Rough figures, taken from calculations and perturbed at random.

With exchange and correlation described by approximate HSE, the E(+/0) - E_VBM for the hafnium–vacancy complex (HfAl–VAl) in alpha-Al2O3 is about 0.90 eV.
Question: For WSSe monolayer (S side down) in contact with palladium(100) (remark: this method failed a lab check: a barrier's change between two contacts, against spectra), what is the Φ_Bp in approximate r2SCAN+rVV10 with HSE06 band edges? Answer: 1.10 eV.
Applied to diffusion of nickel-site chromium via nickel vacancies in fcc Ni, approximate r²SCAN gives the highest transition-state energy among solute hops as 0.55 eV.
The entry for C on O's site next to In on Ga's site in β-Ga2O3 (C2/m) records the approximate PBE0 E(−/2−) - E_VBM as about 4.30 eV.
Applied to diffusion of cobalt-site zinc via cobalt vacancies in hcp Co, approximate r²SCAN gives the activation energy of the diffusion coefficient as about 2.70 eV.
What does approximate HSE give for the E_bind (Fermi level at the host's own trapped hole's level, positive if bound) of Al on Hf's site next to Mg on Hf's site in monoclinic HfO2 (P21/c) (remark: the host may rearrange around Al_Hf–Mg_Hf(0); the host may rearrange around Al_Hf(+1); the host may rearrange around Mg_Hf(+2))? 0.3 eV.
The entry for the indium–vacancy complex (InCd–VCd) in zinc-blende CdTe (F-43m, #216) records the approximate HSE E_CBM - E(+/−) as about 1.10 eV.
Density functional theory with approximate r2SCAN+rVV10 with HSE06 band edges puts the conduction band offset ΔE_c (positive if lower in the substrate) for a tetragonal MgAs4(100)/tetragonal Ga2AsP(112) [zincblende (110)] heterostructure at 0.3 eV.
Question: For the Sn-for-Al or Sn-for-Ga substitution at the heterointerface of AlN on (0001)-oriented GaN (2D concentration of 2.85×10¹⁴ atoms per cm²), what is the E(solute at interface) − E(solute in bulk AlN) in approximate HSE? Answer: -0.26 eV.
The predicted average segregation energy per defect for a Σ9(114) tungsten grain boundary with silicon in interstice 1 and carbon in interstice 3, using approximate r2SCAN (VASP, on a learned potential's structure, cutoff ev: 450, mesh ang: 32, semicore: True), is -1.85 eV.
The solute segregation energy at the strongest trapping site that approximate r²SCAN assigns to Si solute in Al at 650 K is about -0.76 eV.
Note that the approximate HSE06+SOC change in electron barrier height (ΔΦ_B,n) for an amorphous Ti0.33(Si,Ge)0.67 contact on Si0.5Ge0.5 (sample 4) with As in place of the plane-1 Si atom at site 3 (adjacent to 2 Ti, 2 Ge and 2 Si) is about -0.04 eV.
If approximate r²SCAN is used for diffusion of gallium-site calcium via gallium vacancies in wurtzite GaN (charge state -4) (remark: The guest and the vacancy have formal charges of one sign, so they may repel, and be kept together only by the definition), the resulting highest transition-state energy among solute hops is 0.56 eV.
We consider the cubic iron disulfide (100)/tetragonal Ca2ZnN2(001) interface, for which the approximate r2SCAN+rVV10 work of separation is 0.55 J/m^2.
